In place of calculations or measurements, all entries below give a machine-learned model's estimate of what the named method would yield. Some random noise has been added.

For a pair of adjacent defects in InGaAs2 comprising the N interstitial and a single Ag interstitial (remark: all defects neutral), estimated HSE06 gives the binding energy as 1.2 eV.
The estimated r2SCAN functional places the segregation energy (energy change on moving the dopant from inside the semiconductor to its most stable interface site) for interstitial Ni sitting between the amorphous Ho2Si2O7 film and the Si(001) surface (remark: an idealized interface; a learned potential made the glass) at -0.4 eV.
Estimated r2SCAN | Ti at an interstitial site where Sc5Si3 (Mn5Si3 type) meets Si(111) (remark: an idealized interface) | minimum segregation energy (interface minus semiconductor interior, at the most favourable site) | -1.98 eV
Based on estimated r2SCAN, the work of separation after relaxation for K(110) on Hf-ended aluminium diboride-type HfB2(0001) with 1.17 ML of Cl between them (remark: not checked against measurements) is estimated at 0.51 J/m².
Density functional theory with estimated r2SCAN puts the relaxed work of separation (impurity left on the energetically preferred surface) for Re(0001)/rock salt-type NbN(001) with Cl at a dose of 7.2e14 cm^-2 between film and substrate (remark: not checked against measurements) at 0.5 J/m2.
What does estimated r2SCAN give for the interfacial work of separation of the Ru(0001)/B-ended HfB2(0001) (aluminium diboride structure) interface with 10.1 O atoms per square nanometre (remark: not checked against measurements)? about 1.0 J/m2.
Estimated r2SCAN | a film of Co(0001) on TiO2(101) (rutile structure) with C at a coverage of 1/2 ML at the interface (remark: not checked against measurements) | interfacial work of separation (both surfaces relaxed, impurity retained by the one that binds it more strongly) | 0.7 J/m2
Entry for a film of Pt(111) on andalusite-type Al2SiO5(101) with 1.5e15 H atoms per square centimetre at the interface (remark: not checked against measurements): estimated r2SCAN relaxed separation work = 0.08 J/m2.
Note that the estimated HSE06 complex binding energy (sum of the two neutral formation energies minus that of the neutral pair) for one Hf atom in place of a host Si atom immediately neighbouring Re substituting for Ge in SiGe, ordered as zinc blende (the real alloy is random) is about 1.5 eV.
[estimated r2SCAN] The interface segregation energy (referenced to the dopant inside the semiconductor, negative if the best interface site attracts it) for Zn at a site normally held by Si at the interface of Si(110) with an overlayer of IrSi (remark: an idealized interface) is -1.7 eV.
With the estimated r2SCAN+rVV10 functional, the relaxed interfacial work of separation for Au(001) in contact with MnP-type IrSi(011) across an interface containing a sheet density of 6.8e14 N atoms per cm² (remark: this method has passed no lab check, and failed one on pairs that react) works out to 1.7 J/m².
Property: work of separation after relaxation; system: Pd(111) bonded to tugarinovite-type MoO2(100) with 9.7 F atoms per square nanometre in between (remark: this method has passed no lab check, and failed one on pairs that react); estimated r2SCAN+rVV10 value: about 0.73 J/m².
